A fitted model's guesses for materials that may not exist (not calculations).

| Compound | Space group | Case | Method | Remark | Result |
|---|---|---|---|---|---|
| CaGe$_{5}$P$_{3}$ | Pm, #6 | - | ML-r²SCAN | - | estimated band gap 0.0 eV |
| Fe3W on amorphous HfSiO4 | - | - | ML-r²SCAN | a learned potential made the glass | unrelaxed work of separation 1.6 J/m² |
| Mg$_{5}$P$_{2}$Te$_{2}$ | Pbam, #55 | - | ML-r²SCAN | - | static dielectric constant 16 |
| As$_{3}$Mo$_{3}$Sb$_{3}$Sc$_{5}$Se$_{3}$(10$\bar{1}$) | C2/m, #12 | - | ML-r²SCAN | - | surface energy 0.6 J/m² |
| LiCoVO4 | C2/c | at 300 K | ML-r2SCAN+U | - | isotopically pure lattice thermal conductivity 8 W/(m K) |
| CLa$_{7}$O$_{23}$Sc$_{7}$ | Pmm2, #25 | - | ML-r²SCAN | - | static dielectric constant 31 |
| Ba$_{3}$N$_{4}$W | Pmn2$_{1}$, #31 | N$_\text{i}$ defect | ML-r2SCAN with HSE06 band edges | further charges may be stable | transition level above valence band (0/-1) 1.6 eV |
| Au$_{2}$GaPt(331) | Fm$\bar{3}$m, #225 | - | ML-DFT-LDA | - | surface energy 1.1 J/m² |
| copper(111) on β-silicon nitride-type silicon nitride (0001) | - | - | ML-r2SCAN+rVV10 | this method failed a lab check | work of separation 1.7 J/m² |
| gallium(010) on strontium fluoride (111) | - | - | ML-r2SCAN+rVV10 with HSE06 band edges | - | electron barrier 3.5 eV |
| amorphous Co55Si23Al22 oxide | - | - | ML-r2SCAN with HSE06's shift | a learned potential made the glass; this method failed a lab check | estimated Tauc gap 4.1 eV |
| BaSc$_{2}$Si$_{2}$ | I4/mmm, #139 | - | ML-r2SCAN+rVV10 | - | plasma frequency 1.6 eV |
| MgO$_{3}$Sn | R3c, #161 | vanadium on the Sn site | ML-HSE | further charges may be stable | transition level above valence band (0/-1) 3.4 eV |
| Si0.25Ge0.71875Sn0.03125/Si0.96875Sn0.03125 on Si(001) | - | - | ML-HSE06 + spin-orbit coupling | this method failed a lab check | hole barrier from the first layer into the second 0.7 eV |
| Au$_{4}$ClP(3$\bar{2}$$\bar{1}$1) | P$\bar{3}$, #147 | - | ML-r2SCAN+rVV10 | - | surface energy 0.6 J/m² |
| 1L-PbI$_{2}$/niobium nitride (100) | - | - | ML-r2SCAN+rVV10 with HSE06 band edges | this method failed a lab check | electron barrier 0.1 eV |
| Ga$_{4}$GeO$_{8}$ | C2/m, #12 | P$_\text{O}$ defect | ML-HSE | further charges may be stable | transition level above valence band (+1/0) 2.6 eV |
| interface of Zn$_{x}$Mg$_{1-x}$Se (x = 0.875) with Zn$_{0.875}$Mg$_{0.125}$S$_{0.5}$Se$_{0.5}$ on a (110) Si$_{0.25}$Ge$_{0.75}$ substrate | - | - | ML-HSE06 + spin-orbit coupling | this method failed a lab check | electron barrier from the first layer into the second 0.0 eV |
| glassy As–Sb–S (30 at.% As, 39 at.% Sb and 31 at.% S) | - | - | ML-HSE | a learned potential made the glass | estimated gap without tail states 1.6 eV |
| niobium(110) on magnesium carbonate (10$\bar{1}$4) | - | - | ML-r2SCAN+rVV10 | this method failed a lab check | work of separation 0.8 J/m² |
| Ba$_{2}$NbO$_{6}$Sm | Fm$\bar{3}$m, #225 | - | ML-r²SCAN | - | shear modulus 74 GPa |
| Fr$_{2}$Se$_{5}$(011) | P2$_{1}$2$_{1}$2$_{1}$, #19 | from the bulk band edges | ML-HSE | - | ionization potential 4.6 eV |
| BeGeLi$_{9}$N$_{2}$P$_{3}$ | P2, #3 | - | ML-HSE | - | estimated band gap 1.9 eV |
| K$_{2}$O$_{3}$Ti | Cmcm, #63 | Al$_\text{Ti}$ defect | ML-DD-RSH-CAM | further charges may be stable | transition level above valence band (0/-1) 3.0 eV |
| Cd$_{3}$Bi electrode on amorphous hafnium oxide, interfacial oxygen 2 nm⁻² | - | - | ML-r²SCAN | a learned potential made the glass | unrelaxed work of separation 1.8 J/m² |
| Ba$_{2}$Cu$_{3}$H$_{2}$O$_{4}$ | I4/mmm, #139 | - | ML-r²SCAN | - | bulk modulus 71 GPa |
| Si15H12ClF2N3O3 | P-1 | - | ML-r2SCAN+rVV10 | - | hole mass 3 m_e |
| ZrPd8Bi2 | P-1 | - | ML-r²SCAN | - | formation energy -0.4 eV per atom |
| Br$_{6}$Li$_{3}$Sm | R$\bar{3}$, #148 | - | ML-r2SCAN+rVV10 | - | hole mass 2.3 m_e |
| GaIr$_{4}$Sr | F$\bar{4}$3m, #216 | - | ML-r²SCAN | - | estimated band gap 0.0 eV |
| film of chromium antimonide (10$\bar{1}$0) on YAG(110) | - | - | ML-r2SCAN+rVV10 with HSE06 band edges | this method failed a lab check | electron barrier 2.5 eV |
| NiF$_{4}$IO$_{6}$·F$_{2}$O | P$\bar{1}$, #2 | - | ML-r2SCAN and r2SCAN+rVV10 | - | static dielectric constant 5.4 |